These calculated values have been blurred a little, so none is exact.

Turning to Ge in place of Ga or In at the interface of In0.5Ga0.5As on InP(001) (1.43×10¹⁴ per cm²), the approximate DFT-HSE06 partition energy in In0.5Ga0.5As relative to InP amounts to -0.14 eV.
What does approximate DFT-HSE06 give for the partition energy in AlN relative to GaN of Si substituting for Al or Ga at the AlN/GaN(0001) interface (areal density 2.85 × 10¹⁴ cm⁻²)? about 0.65 eV.
Density functional theory with approximate DFT-r2SCAN puts the partition energy in Al0.25Ga0.75As relative to GaAs for the copper interstitial at the interface between Al0.25Ga0.75As and the GaAs(001) substrate (areal density 1.56 × 10¹⁴ cm⁻²) at -0.1 eV.
For Sn substituting for Ga or In at the In0.25Ga0.75As/GaAs(001) interface (areal density 1.56 × 10¹⁴ cm⁻²), approximate DFT-HSE06 gives the partition energy in In0.25Ga0.75As relative to GaAs as -0.15 eV.
